Surrogate-model predictions

With estimated r2SCAN+rVV10, we obtain for the actinium (100) (Fm$\bar{3}$m)/lutetium phosphate (110) (I4$_1$/amd) interface (remark: this method failed a lab check: work of separation) an ideal work of separation of 0.88 J/m2.

Calculations on the tantalum hemicarbide (01$\bar{1}$1) (P$\bar{3}$m1)/strontium titanate (110) (Pm$\bar{3}$m) interface with estimated r2SCAN+rVV10 (remark: this method failed a lab check: work of separation) yield an ideal work of separation of 2.25 J/m2.